Estimates, from a fitted model

# ML-estimated unit-cell parameter c [Å]
BaPt2B2 (I4/mmm) 9.7
tetragonal Ga5As4Pt4 (#87) 6.8
hexagonal HfCo4Ir3 (#176) 4.50
Rh4Y (P4/mbm) 5.5
hexagonal GdW5 (#191) 5.3
TlMo3Br3O4 (P31c) 12.1
tetragonal CaW0.15Mo0.85O4 (#88) 12.0
ZrVN (P4/nmm) 7.5
tetragonal CsY3O2NH2 (#113) 7.0
hexagonal P2CS (#194) 9.5
tetragonal ordered BiSBr0.25Cl0.75 (#129) 12.2
RbYCl4 (P32) 10.8
hexagonal Pt0.58Re0.42 (#194) 9.5
tetragonal KPd2S2 (#139) 11.0
tetragonal LaSrAlS4 (#139) 10.5
rhombohedral Si3AsAlTe6 (#166) 20.1
hexagonal Al0.89Y0.11N (#186) 7.2
rhombohedral AgHf2V3O12 (#167) 9.6
rhombohedral ScIr5 (#166) 8.1
DyYAu (P-62m) 4.77
tetragonal La2Si3BaO10 (#139) 11.1
tetragonal Rb2SrV4O12 (#125) 6.4
rhombohedral Ti3As2Pd3 (#166) 6.3
CuH2Ca2Br3O2 (I41/acd) 15.3